Estimated by a model fitted to DFT

{"compound": "C", "space_group": "Fd-3m", "system": "La on C's site next to interstitial H", "method": "surrogate DFT-HSE06", "remark": "shallow levels aren't counted", "double acceptor level (-/2-) above Ev [eV]": 5.16}
{"compound": "zircon-type hafnium orthosilicate", "system": "interstitial Mn (Mn_i) diffusion, 4+ charge state", "method": "ML-DFT-r2SCAN", "migration barrier [eV]": 0.91}
{"compound": "2H-molybdenum(IV) sulfide", "system": "pair made of a Nb substitutional on Mo and a N interstitial (Nb_Mo–N_i)", "method": "ML-predicted DFT-HSE06", "remark": "shallow levels aren't counted", "acceptor level (0/-) above Ev [eV]": 1.14}
{"compound": "Si (silicon)", "system": "pair made of a substitutional Sc impurity and a N interstitial (Sc_Si–N_i)", "method": "ML-DFT-HSE06", "remark": "shallow levels aren't counted", "donor level (+/0) below Ec [eV]": 1}